Neural-network predictions for known or invented materials (not calculations):

Crystal & Theory & Remark & Interfacial work of separation [J/m^2] \\
\hline
I-42d ZnSiAs2(110) on Fd-3m ZnGa2O4(100) & ML-r²SCAN+rVV10 & this method failed a lab check & 1.81 \\
In (101) deposited on CaAgAs (10-10) & ML-r²SCAN+rVV10 & this method failed a lab check & 1.35 \\
IrGe (001) deposited on Y2GeO5 (20-1) & ML-r²SCAN+rVV10 & this method failed a lab check & 1.16 \\
Zr5Te4 (110) deposited on Sr4As2O (001) & ML-r²SCAN+rVV10 & this method failed a lab check & 0.68 \\
Nb (110) deposited on MgSe (100) & ML-r²SCAN+rVV10 & this method failed a lab check & 1.47 \\
CaMg2Bi2 (10-11) deposited on KF (100) & ML-r²SCAN+rVV10 & this method failed a lab check & 0.53 \\
Ge2ON2 (100) deposited on LuN (100) & ML-r²SCAN+rVV10 & this method failed a lab check & 2.06 \\
Nb3B4 (001) deposited on AgYTe2 (100) & ML-r²SCAN+rVV10 & this method failed a lab check & 2.00 \\
RuAl (110) deposited on BaSnO3 (110) & ML-r²SCAN+rVV10 & this method failed a lab check & 2.21 \\
P4/mmm CoPt(001) on R3m MoS2(0001) & ML-r²SCAN+rVV10 & this method failed a lab check & 1.51 \\
Hf3Ge2 (111) deposited on Ca2Al2O5 (010) & ML-r²SCAN+rVV10 & this method failed a lab check & 2.23 \\
Im-3m Li(110) on F-43m CdS(100) & ML-r²SCAN+rVV10 & this method failed a lab check & 2.04 \\